At the ML-r2SCAN with HSE06 band edges level, Cl on O's site in BaTeO3 (P21/m) (in the growth that favours it most) (remark: further charges may be stable) shows a defect formation energy E^f for a mid-gap Fermi level of 1.35 eV.
At the ML-DFT-r2SCAN level, Bi1 O5 Sc1 Si1 (P21/c, no. 14) shows an estimated band-gap energy of 4.11 eV.
At the ML-r2SCAN on a learned potential's paths level, Si hopping between interstitial positions in Be1 Ho1 Si1 (P-6m2, no. 187) (path: the easiest) shows a migration energy ΔE_m of 0.86 eV.
According to ML-DFT-HSE06, a Ga-on-P antisite (GaP) in Ca3 Ga2 P4 (C2/c, no. 15) (remark: further charges may be stable) has an acceptor ionization energy (0/-) of 0.54 eV.